ML-HSE06 on a learned potential's paths gives diffusion of interstitial Ni in NiF2 (nickel difluoride) (space group R-3m, #166) (ion charge: 2, path: the easiest) a barrier height for migration of 1.39 eV.
ML-r2SCAN on a learned potential's paths predicts that diffusion of interstitial B in MnB (manganese monoboride) (space group Cmcm, #63) (path: the easiest) has a barrier height for migration of 1.66 eV.
ML-HSE06 on a learned potential's paths predicts that Sr vacancy migration in SrZrO3 (strontium zirconium oxide) (space group Pnma, #62) (ion charge: 2, path: the easiest) has a barrier height for migration of 3.26 eV.
ML-r2SCAN on a learned potential's paths gives O vacancy migration in CuGa2O4 (copper(II) gallate) (space group Fd-3m, #227) (ion charge: -2, path: the easiest) a barrier height for migration of 0.61 eV.